Rough figures, taken from calculations and perturbed at random.

Evaluating the migration barrier (along [1 0 1]) for W migration by the interstitial mechanism in ZrO2 (P21/c, monoclinic, charge +6) (remark: r2SCAN's barrier changed by -0.81 eV from the smaller supercell to the larger, so it may not be converged in the cell's size; The r2SCAN search in 96 sites also met a path whose top is at only about 2.0 eV) with approximate r2SCAN meta-GGA gives about 2.1 eV.
For the electron barrier from the lower sheet into the upper of a Mo₀.₅W₀.₅S₂/GeSe van der Waals heterostructure, approximate r2SCAN+rVV10 with HSE06 band edges yields -0.89 eV.
Note on a SnSe/PbI₂ van der Waals heterostructure (remark: this method failed a lab check: barrier for holes): hole barrier from the lower sheet into the upper with approximate r2SCAN+rVV10 with HSE06 band edges is -2.34 eV.
Within approximate r2SCAN+rVV10 with HSE06 band edges, the hole barrier from the lower sheet into the upper for a Bi₂Te₂Se/SnS van der Waals heterostructure (remark: this method failed a lab check: barrier for holes) comes to about 0.24 eV.
The predicted valence offset (film less substrate) for hexagonal InN (101̄0) on top of TiO₂ (112) (I4₁/amd), using approximate r2SCAN+rVV10 with HSE06 band edges, is 2.48 eV.
The value we adopt for the approximate r2SCAN meta-GGA transition level above valence band (+1/0) of a Be–Zn defect pair (BeAl–ZnAl) in AlN (aluminum nitride) is -0.14 eV.
For Br in the Ag matrix (T = 650 K), we find the approximate r2SCAN meta-GGA segregation energy at the deepest site to be about -0.5 eV.
